Neural-network predictions for possibly hypothetical materials (not simulated directly)

At the ML-r2SCAN+U level, Co2MoTeO6 (P212121) shows a VB1–VB2 splitting in the spin channel of the VBM of 0.006 eV. According to ML-r2SCAN+U, rhombohedral F6 Mn1 Pa1 (R-3, #148) has a VB1–VB2 splitting in the spin channel of the VBM of 2.111 eV. At the ML-r²SCAN level, monoclinic F8 Ir2 Pb1 (C2/m, #12) shows a VB1–VB2 splitting in the spin channel of the VBM of 0.061 eV. According to ML-r2SCAN+rVV10, monoclinic Np1 Rb2 Se6 Y2 (C2/m, #12) has a VB1–VB2 splitting in the spin channel of the VBM of 0.004 eV. At the ML-r2SCAN+U level, monoclinic Au2 Mn1 O6 Sc1 (P2, #3) shows a VB1–VB2 splitting in the spin channel of the VBM of 0.100 eV. At the ML-r2SCAN+U level, monoclinic H2 In3 O10 V2 (P2$_{1}$/c, #14) shows a VB1–VB2 splitting in the spin channel of the VBM of 0.005 eV. According to ML-r2SCAN+U, monoclinic Mn2 O7 Sb3 (P2$_{1}$, #4) has a VB1–VB2 splitting in the spin channel of the VBM of 0.009 eV. At the ML-r2SCAN+U+rVV10 level, KLi2MnBr6 (C2/c) shows a VB1–VB2 splitting in the spin channel of the VBM of 0.011 eV.